Machine-learning estimates for possibly hypothetical materials (not simulated directly).

ML-r2SCAN run on Ir (space group No. 225), Mn as a dilute alloying solute finished: ΔH_sol (elemental solute reference) = -0.92 eV
ML-r²SCAN+rVV10 run on Rh(111) on TiSi2(111) (C49 structure) (remark: this method failed a lab check) finished: work of separation (WoS) = 4.64 J/m²